ML-r²SCAN gives PtRuVW [P4/mmm, tetragonal] a C66 of 194.9 GPa. ML-r²SCAN predicts that C4Ti3W [I4/mmm, tetragonal] has a C66 of 220.1 GPa. ML-r2SCAN+U gives Ag2Mn3O8 [C2/m] a C66 of 27.0 GPa. ML-r²SCAN predicts that P4V3 [C2/m, monoclinic] has a C66 of 121.8 GPa. ML-r2SCAN+rVV10 gives CuC4N10O10F2 [P-1] a C66 of 9.3 GPa. ML-r²SCAN gives Cr4NiV5 [P4/mmm, tetragonal] a C66 of 51.6 GPa. ML-r²SCAN predicts that Be2In2Sr [I4/mmm, tetragonal] has a C66 of 32.9 GPa. ML-r2SCAN+U gives LaMn5CuO9 [Pbam] a C66 of 63.2 GPa. ML-r²SCAN predicts that GaN4Y3 [Cmmm, orthorhombic] has a C66 of 97.7 GPa. ML-r²SCAN predicts that Au3S4Si [I-42m, tetragonal] has a C66 of 22.6 GPa. ML-r²SCAN gives B2Ca2H2O6 [P21/c, monoclinic] a C66 of 37.0 GPa. ML-r²SCAN gives O7OsSb3 [C2221, orthorhombic] a C66 of 58.0 GPa. ML-r²SCAN predicts that Ca10La4Y6Zn15 [P21/m, monoclinic] has a C66 of 27.4 GPa. ML-r²SCAN predicts that CuPdSr2 [P21/m, monoclinic] has a C66 of 22.0 GPa. ML-r²SCAN gives SnTi9V2 [P4/mmm, tetragonal] a C66 of 64.8 GPa. ML-r²SCAN gives ScZn4Hf [P4/mmm] a C66 of 73.2 GPa.